Surrogate-model predictions

beta-Si3N4, complex of substitutional La on the Si site and an empty Si lattice site at nearest-neighbour separation | ML-predicted HSE06 | fixed-charge binding energy (q = 0) 3.19 eV
fluorite CaF2, Hf at a site normally held by Ca next to the Sr_Ca substitutional defect | ML-predicted HSE06 | pair binding energy (Hf_Ca(+1) + Sr_Ca(0) → Hf_Ca–Sr_Ca(+1)) 0.19 eV
polar orthorhombic HfO2, Li_Hf-Li_i pair | ML-estimated HSE06 | energy gain upon Li_Hf(-1) + Li_i(+1) → Li_Hf–Li_i(0) 1.15 eV
bixbyite Y2O3, Nb on the Y sublattice directly beside the Y monovacancy | ML-predicted HSE06 | equilibrium binding energy at the conduction band's bottom 0.31 eV
BN [F-43m], Na at an interstitial site adjacent to an interstitial C atom | ML-estimated HSE06 | binding energy (positive if they attract) (between neutral defects) 3.44 eV
rutile TiO2, Cu_i interstitial beside an extra, interstitial copper atom | ML-HSE06 | binding energy (positive if they attract) (Fermi level at mid-gap) 0.29 eV
wurtzite AlN [P63mc], complex of sodium at an aluminum site and zinc in place of one aluminum atom | ML-predicted HSE06 | binding energy of the pair in charge state -2 -0.13 eV
hexagonal GaN, hafnium atom occupying a gallium site paired with tellurium substituting for nitrogen | surrogate HSE06 | neutral-state association energy -0.57 eV
4H-SiC, nearest-neighbor pair of Zr substituting for C and a S_C substitution | ML-HSE06 | fixed-charge binding energy (q = +1) 0.32 eV
hexagonal La2O3, extra Cl atom between lattice sites with Ta occupying one La site as its nearest neighbour | surrogate HSE06 | binding energy for Ta_La(-2) + Cl_i(-1) → Ta_La–Cl_i(-3) 0.57 eV
cubic Sc2O3, Sn on the Sc site beside a Se atom occupying an O site | ML-estimated HSE06 | complex binding energy, Se_O(0) + Sn_Sc(+1) → Se_O–Sn_Sc(+1) 0.46 eV
monoclinic ZrO2, substitutional P on the O sublattice next to Ta on the Zr site | ML-estimated HSE06 | fixed-charge binding energy for P_O(-1) + Ta_Zr(0) → P_O–Ta_Zr(-1) 0.38 eV
beta-Ga2O3 [C2/m], first-neighbour pair formed by the Cu-on-Ga substitution and N on the O sublattice | estimated HSE06 | energy gain upon Cu_Ga(0) + N_O(+3) → Cu_Ga–N_O(+3) 2.48 eV
quartz-type GeO2, one Mg atom in place of a host Ge atom next to substitutional Ga on the Ge site | ML-HSE06 | binding energy (attraction positive) for Ga_Ge(-1) + Mg_Ge(-2) → Ga_Ge–Mg_Ge(-3) -1.59 eV
diamond, first-neighbour pair formed by the Au-on-C substitution and Be at a site normally held by C | surrogate HSE06 | binding energy (positive if they attract) (Au_C(0) + Be_C(-1) → Au_C–Be_C(-1)) 4.49 eV
zinc-blende BAs, first-neighbour pair formed by C occupying one As site and a single In atom replacing B | ML-predicted HSE06 | binding energy (positive if they attract) (between neutral defects) 0.79 eV